Estimated by a model fitted to DFT

ML-HSE06 predicts that a pair made of B-site In and Mn in an interstitial position in zinc-blende boron nitride has a binding energy (positive if they attract) (In_B(0) + Mn_i(+3) → In_B–Mn_i(+3)) of 0.26 eV.

ML-HSE06 gives a pair made of Al on a lattice site and In on a lattice site in diamond-cubic germanium (space group Fd$\bar{3}$m, no. 227) a binding energy (positive if they attract) (between neutral defects) of -0.12 eV.

ML-estimated HSE06 gives a pair made of Cu in an interstitial position and Cu in an interstitial position in monoclinic hafnia (space group P2$_1$/c, no. 14) (remark: shallow levels aren't counted) a transition level above valence band (+4/+3) of 1.85 eV.

ML-HSE06 predicts that a pair made of N-site Br and Ga-site Fe in wurtzite gallium(III) nitride (remark: shallow levels aren't counted) has a transition level above valence band (+2/+1) of 1.28 eV.

surrogate HSE06 predicts that a pair made of In-site As and F in an interstitial position in IGZO (InGaZnO$_4$) (space group P2/m, no. 10) (chemically ordered alloy) has a binding energy (positive if they attract) (Fermi level at the valence band's top) of -0.23 eV.

surrogate HSE06 gives a pair made of Sn on a lattice site and Fe in an interstitial position in cubic diamond (carbon) a binding energy (positive if they attract) (between neutral defects) of 0.44 eV.

ML-predicted HSE06 gives a pair made of Sr-site Ga and F in an interstitial position in tetragonal STO (remark: shallow levels aren't counted) a transition level above valence band (+2/+1) of 0.44 eV.

ML-predicted r2SCAN gives Ag hopping between interstitial positions in tetragonal stannous oxide (+2 charge state) a migration barrier of 0.55 eV.

estimated HSE06 predicts that Br on N's site next to O on N's site in β-Si3N4 (space group P63/m) has a binding energy (positive if they attract) (Br_N(0) + O_N(-1) → Br_N–O_N(-1)) of 1.13 eV.

ML-estimated r2SCAN gives B hopping between interstitial positions in cuprite copper(I) oxide (-1 charge state) a migration barrier of 1.22 eV.

surrogate HSE06 gives In on Zr's site next to P on Zr's site in monoclinic ZrO2 (space group P21/c) a binding energy (positive if they attract) (In_Zr(-1) + P_Zr(-3) → In_Zr–P_Zr(-4)) of -0.23 eV.

ML-estimated HSE06 predicts that a pair made of O-site As and Be-site Nb in bromellite (beryllia) has a binding energy (positive if they attract) (As_O(-1) + Nb_Be(-3) → As_O–Nb_Be(-4)) of 0.05 eV.

surrogate HSE06 predicts that Ag on Ga's site next to Zn on Ga's site in zinc-blende GaAs (space group F-43m) has a binding energy (positive if they attract) (Ag_Ga(-1) + Zn_Ga(-1) → Ag_Ga–Zn_Ga(-2)) of -0.18 eV.

ML-predicted r2SCAN predicts that Bi migration by the interstitial mechanism in HfSiO4 (space group I41/amd) (zircon-type, charge 0) has a migration barrier of 0.36 eV.

ML-r2SCAN predicts that Al migration by the interstitial mechanism in Si2N2O (space group Cmc21) (orthorhombic, charge -1) has a migration barrier of 1.34 eV.

ML-estimated HSE06 gives a pair made of Li in an interstitial position and N in an interstitial position in zincite (zinc(II) oxide) a binding energy (positive if they attract) (between neutral defects) of 1.88 eV.

surrogate HSE06 gives a pair made of Si-site In and C-site Se in 4H-silicon carbide (remark: shallow levels aren't counted) a transition level above valence band (+1/0) of 2.91 eV.

surrogate HSE06 gives a pair made of C in an interstitial position and C in an interstitial position in beta-gallium(III) oxide a binding energy (positive if they attract) (Fermi level at the conduction band's bottom) of 2.05 eV.

ML-estimated HSE06 predicts that a pair made of O-site C and O-site Se in tetragonal rutile stannic oxide (remark: shallow levels aren't counted) has a transition level above valence band (+4/+2) of 1.39 eV.

ML-HSE06 gives a pair made of Te-site Br and interstitial Te in zinc-blende cadmium telluride (space group F$\bar{4}$3m, no. 216) (remark: shallow levels aren't counted) a transition level above valence band (+1/0) of 1.49 eV.

estimated r2SCAN predicts that Sc hopping between interstitial positions in θ-aluminum oxide (+3 charge state) has a migration barrier of 1.12 eV.

ML-HSE06 gives a pair made of Co in an interstitial position and Fe in an interstitial position in diamond cubic silicon a binding energy (positive if they attract) (Co_i(+1) + Fe_i(0) → Co_i–Fe_i(+1)) of 0.28 eV.

ML-estimated HSE06 gives a pair made of O-site C and Y-site Hf in bixbyite yttria (remark: shallow levels aren't counted) a transition level above valence band (+7/+5) of 1.9 eV.

ML-estimated r2SCAN gives Lu hopping between interstitial positions in rhombohedral LAO (+3 charge state) a migration barrier of 2.22 eV.

estimated HSE06 gives a pair made of Ca-site Ta and F-site Te in fluorite calcium fluoride a binding energy (positive if they attract) (Ta_Ca(-1) + Te_F(-1) → Ta_Ca–Te_F(-2)) of 0.94 eV.

ML-HSE06 gives a pair made of Zn-site Mg and O in an interstitial position in zinc-blende ZnSe a binding energy (positive if they attract) (Mg_Zn(0) + O_i(+1) → Mg_Zn–O_i(+1)) of 0.24 eV.

ML-predicted HSE06 gives a pair made of W-site Ti and N in an interstitial position in 2H-tungsten disulphide (remark: shallow levels aren't counted) a transition level above valence band (0/-1) of 0.37 eV.

estimated HSE06 gives Se on O's site next to interstitial H in alpha-quartz SiO2 (space group P3221) (remark: shallow levels aren't counted) a transition level above valence band (+2/+1) of 0.22 eV.

ML-predicted HSE06 predicts that a pair made of Si-site N and a Ge monovacancy in zinc-blende SiGe (space group F$\bar{4}$3m, no. 216) (chemically ordered alloy) (remark: shallow levels aren't counted) has a transition level above valence band (0/-1) of 0.37 eV.

ML-HSE06 predicts that Ba on Ti's site next to interstitial H in anatase TiO2 (space group I41/amd) has a binding energy (positive if they attract) (Fermi level at the host's own trapped hole's level) of -0.09 eV.

ML-estimated HSE06 gives a pair made of Ga-site Sn and H in an interstitial position in CuAu-I ordered InGaAs$_2$ (space group P$\bar{4}$m2, no. 115) (chemically ordered alloy) a binding energy (positive if they attract) (between neutral defects) of -0.02 eV.

ML-HSE06 gives a pair made of In-site Ga and Cu in an interstitial position in bixbyite indium(III) oxide a binding energy (positive if they attract) (Ga_In(0) + Cu_i(+2) → Ga_In–Cu_i(+2)) of 0.46 eV.